ML estimates for real and hypothetical materials (not calculations)

Mo3Ga(100)/RuO2(110) junction; ML-r2SCAN+rVV10 (remark: this method failed a lab check); interface separation energy 3.64 J m⁻²
Th3P4(110)/LiBr(110) junction, fit 2; ML-r2SCAN+rVV10 (remark: this method failed a lab check); interface separation energy 0.72 J m⁻²
Ca(111)/AlN(11-20) junction; ML-r2SCAN+rVV10 (remark: this method failed a lab check); interface separation energy 1.62 J m⁻²
GaPO4(0001)/SrN2O6(110) junction; ML-r2SCAN+rVV10 (remark: this method failed a lab check); interface separation energy 0.96 J m⁻²
F-43m ZnSe(110) on F-43m BAs(110); ML-r2SCAN+rVV10 (remark: this method failed a lab check); interface separation energy 0.78 J m⁻²
TaS2(0001)/SrMg2N2(10-11) junction; ML-r2SCAN+rVV10 (remark: this method failed a lab check); interface separation energy 0.98 J m⁻²
Sn(101)/AgInSe2(110) junction; ML-r2SCAN+rVV10 (remark: this method failed a lab check); interface separation energy 0.66 J m⁻²
Ru(10-10)/YSi(010) junction; ML-r2SCAN+rVV10 (remark: this method failed a lab check); interface separation energy 3.65 J m⁻²
Ir(111)/LaSb(100) junction; ML-r2SCAN+rVV10 (remark: this method failed a lab check); interface separation energy 2.69 J m⁻²
Th3Sb4(110)/orthorhombic CsPbBr3(010) junction; ML-r2SCAN+rVV10 (remark: this method failed a lab check); interface separation energy 0.92 J m⁻²
trigonal Si3N4(10-10)/Y2BiO2(101) junction, fit 3; ML-r2SCAN+rVV10 (remark: this method failed a lab check); interface separation energy 2.21 J m⁻²
P42/n Ag4SiO4(111) on Pbca HfO2(010); ML-r2SCAN+rVV10 (remark: this method failed a lab check); interface separation energy 1.58 J m⁻²